Approximate values from a learned model for known or invented materials (not calculations)

ML-DFT-r2SCAN gives RaCoIO6 (P312) an effective mass of electrons of 2.1 m_e.

ML-r2SCAN with HSE06 band edges gives an Y3Au2 contact to AlGaN2(000-1) (remark: this method failed a lab check) a φBn of 1.7 eV.

ML-r2SCAN with HSE06 band edges gives interstitial O in C20H32O6 (C2) (in the growth that favours it most) (remark: further charges may be stable) an energy of defect formation with the Fermi level at the gap centre of 1.8 eV.

ML-DFT-HSE06 gives Cd3B2Se6 (R3) an E_f of -0.5 eV/atom.